# Machine-learning estimates for materials that may not exist (not calculations)

crystal, space group, case, theory, energy of formation [eV]
tetragonal In2TeSe2, "I41md, no. 109", "neutral vacancy on the Se sublattice, Se-rich", ML-r²SCAN, 1.96
monoclinic Hf2Se3, "C2/c, no. 15", "neutral vacancy on the Hf sublattice, Hf-rich", ML-r²SCAN, 0.47
Y2ZnGe, Fm-3m, "neutral Y vacancy, Y-rich", ML-r²SCAN, 1.16
GaBN2, P-1, "neutral N vacancy, N-rich", ML-r²SCAN, 3.83
monoclinic Rb2KHoF6, "P21/c, no. 14", "neutral vacancy on the K sublattice, K-rich", ML-r²SCAN, 7.66
monoclinic Ca8Cu2O9, "C2/m, no. 12", "neutral vacancy on the O sublattice, O-rich", ML-r²SCAN, 5.33
orthorhombic Ba2HgF6, "Cmce, no. 64", "neutral vacancy on the F sublattice, F-rich", ML-r²SCAN, 3.87
tetragonal Bi2ZrTiO7, "P41, no. 76", "neutral vacancy on the O sublattice, O-rich", ML-r²SCAN, 4.04
triclinic Ni8GeSi7, "P-1, no. 2", "neutral vacancy on the Ni sublattice, Ni-rich", ML-r²SCAN, 1.83
cubic lanthanum nitride, "Fm-3m, no. 225", "neutral vacancy on the N sublattice, N-rich", ML-r²SCAN, 2.07
tetragonal La6AgSn2Te6S3, "I4122, no. 98", "neutral vacancy on the Te sublattice, Te-rich", ML-r²SCAN+rVV10, 2.52
SrPdGe, P63/mmc, "neutral Ge vacancy, Ge-rich", ML-r²SCAN, 1.72
triclinic LuSc2Zn3Rh3O12, "P-1, no. 2", "neutral vacancy on the O sublattice, O-rich", ML-r²SCAN, 3.72
tetragonal Cu2HgAl2Te5, "I4mm, no. 107", "neutral vacancy on the Te sublattice, Te-rich", ML-r²SCAN, 1.80
Pt2Te, P63/mmc, "neutral Pt vacancy, Pt-rich", ML-r²SCAN+rVV10, 0.45
La2MnTe, Cmcm, "neutral Mn vacancy, Mn-rich", ML-r²SCAN+rVV10, 0.66
monoclinic Lu5Ta15Si4C13, "Cm, no. 8", "neutral vacancy on the C sublattice, C-rich", ML-r²SCAN, 1.46
trigonal strontium metaantimonate, "P-31m, no. 162", "neutral vacancy on the Sr sublattice, Sr-rich", ML-r²SCAN, 13.21
triclinic Li2CdSnTe4, "P-1, no. 2", "neutral vacancy on the Sn sublattice, Sn-rich", ML-r²SCAN+rVV10, 2.51
NbMoSn2, P21, "neutral Nb vacancy, Nb-rich", ML-r²SCAN, 1.39
cubic nickel ferrite, "Fd-3m, no. 227", "neutral vacancy on the Fe sublattice, Fe-rich", ML-r²SCAN+U, 6.01
MnSb4Te4, P-3m1, "neutral Te vacancy, Te-rich", ML-r²SCAN+rVV10, 1.63
orthorhombic MnFeTe3Se, "Ibam, no. 72", "neutral vacancy on the Mn sublattice, Mn-rich", ML-r²SCAN, 2.10
tetragonal Nb2GaB2, "I-4m2, no. 119", "neutral vacancy on the Ga sublattice, Ga-rich", ML-r²SCAN, 0.72